Task: estimate the ML-HSE result for the Mn2O5 (201) surface in #4 (from the bulk band edges).
Answer: ionization energy 8.55 eV

Q: What does ML-HSE give for the Ba2Cr3Ge2Te2O16 (011) surface in #2 (from the bulk band edges)?
A: The ionization energy is 6.41 eV.

Task: estimate the ML-HSE result for the SrCr2O4 (101) surface in #62 (from the bulk band edges).
Answer: ionization energy 6.09 eV

Task: estimate the ML-HSE result for the (10-1) surface of Ag8Hg3Ge4WO16 in P1 (from the bulk band edges).
Answer: ionization energy 6.02 eV

Task: estimate the ML-r²SCAN result for the Mg2Mn6O15(TeO3)2 (20-1) surface in #12 (from the bulk band edges).
Answer: ionization energy 7.75 eV

Task: estimate the ML-r²SCAN result for the SrPdF6 (0001) surface in #148 (from the bulk band edges).
Answer: ionization energy 9.71 eV

Q: What does ML-r2SCAN+U give for the (10-14) surface of LuF3 in R-3c (from the bulk band edges)?
A: The ionization energy is 10.36 eV.

Task: estimate the ML-HSE result for the (0001) surface of ZnSiO3 in R-3 (from the bulk band edges).
Answer: ionization energy 6.99 eV